Estimates from a network trained on simulations for known or invented materials (not first-principles results):

ML-r2SCAN+rVV10 with HSE06 band edges run on Rh2O3(100)/CuBSe2(101) heterointerface finished: ΔE_v (Rh2O3 relative to CuBSe2) = -0.65 eV
ML-r2SCAN+rVV10 with HSE06 band edges run on F-43m BN(110) on Pna21 ZnGeN2(010) finished: ΔE_v (BN relative to ZnGeN2) = -0.21 eV
ML-r2SCAN+rVV10 with HSE06 band edges run on F-43m BeTe(110) on Fd-3m C(110) finished: ΔE_v (BeTe relative to C) = 0.13 eV
ML-r2SCAN+rVV10 with HSE06 band edges run on Pb2ZrTiO6(110) [perovskite (100)]/B6O(10-11) heterointerface, fit 2 finished: ΔE_v (Pb2ZrTiO6 relative to B6O) = -1.28 eV
ML-r2SCAN+rVV10 with HSE06 band edges run on KCl(100)/ZnGeAs2(100) heterointerface finished: ΔE_v (KCl relative to ZnGeAs2) = -3.07 eV
ML-r2SCAN+rVV10 with HSE06 band edges run on InS(101)/MoSe2(0001) heterointerface, fit 2 finished: ΔE_v (InS relative to MoSe2) = -0.12 eV
ML-r2SCAN+rVV10 with HSE06 band edges run on Fm-3m CaSe(100) on Cmcm SnSe(010) finished: ΔE_v (CaSe relative to SnSe) = -0.97 eV
ML-r2SCAN+rVV10 with HSE06 band edges run on BaB2O4(11-20)/InP(111)B heterointerface, fit 2 finished: ΔE_v (BaB2O4 relative to InP) = -3.12 eV
ML-r2SCAN+rVV10 with HSE06 band edges run on P-31m Li2ZrF6(10-10) on I-42d CuInS2(110) finished: ΔE_v (Li2ZrF6 relative to CuInS2) = -5.58 eV
ML-r2SCAN+rVV10 with HSE06 band edges run on SrHCl(001)/Cu3VSe4(100) heterointerface finished: ΔE_v (SrHCl relative to Cu3VSe4) = -1.75 eV
ML-r2SCAN+rVV10 with HSE06 band edges run on Mg2Si(110)/IrP3(100) heterointerface finished: ΔE_v (Mg2Si relative to IrP3) = -0.77 eV
ML-r2SCAN+rVV10 with HSE06 band edges run on SnS2(0001)/Al5C3N(0001) heterointerface finished: ΔE_v (SnS2 relative to Al5C3N) = -1.51 eV
ML-r2SCAN+rVV10 with HSE06 band edges run on ThOTe(001)/AgIn5Se8(001) heterointerface finished: ΔE_v (ThOTe relative to AgIn5Se8) = 0.49 eV
ML-r2SCAN+rVV10 with HSE06 band edges run on KAuO2(011)/NaScO2(0001) heterointerface finished: ΔE_v (KAuO2 relative to NaScO2) = -1.06 eV
ML-r2SCAN+rVV10 with HSE06 band edges run on LiH(100)/MoO3(100) heterointerface finished: ΔE_v (LiH relative to MoO3) = 2.54 eV
ML-r2SCAN+rVV10 with HSE06 band edges run on BaSiF6(11-20)/SiO2(110) [I-42d] heterointerface finished: ΔE_v (BaSiF6 relative to SiO2) = -0.88 eV
ML-r2SCAN+rVV10 with HSE06 band edges run on F-43m InAs(110) on R-3c TeO3(01-12) finished: ΔE_v (InAs relative to TeO3) = 2.62 eV
ML-r2SCAN+rVV10 with HSE06 band edges run on MgF2(101)/triclinic HfZrO4(001) [baddeleyite (001)] heterointerface finished: ΔE_v (MgF2 relative to HfZrO4) = -2.57 eV
ML-r2SCAN+rVV10 with HSE06 band edges run on RbHoS2(0001)/FeSe2(010) heterointerface, fit 2 (remark: 4f levels left out) finished: ΔE_v (RbHoS2 relative to FeSe2) = 0.63 eV
ML-r2SCAN+rVV10 with HSE06 band edges run on ScN(100)/GeAsSe(001) heterointerface finished: ΔE_v (ScN relative to GeAsSe) = 1.54 eV
ML-r2SCAN+rVV10 with HSE06 band edges run on P4mm BaTiO3(110) on P21/c Ba3P14(010) finished: ΔE_v (BaTiO3 relative to Ba3P14) = -1.98 eV
ML-r2SCAN+rVV10 with HSE06 band edges run on Pm-3m BaZrO3(100) on P-4m2 Si3Ge(210) [diamond structure (310)] finished: ΔE_v (BaZrO3 relative to Si3Ge) = -3.17 eV
ML-r2SCAN+rVV10 with HSE06 band edges run on MgTe(11-20)/Cu3NbS4(100) heterointerface finished: ΔE_v (MgTe relative to Cu3NbS4) = 0.22 eV
ML-r2SCAN+rVV10 with HSE06 band edges run on SrMg2Sb2(0001)/Bi2SiO5(100) heterointerface finished: ΔE_v (SrMg2Sb2 relative to Bi2SiO5) = 2.83 eV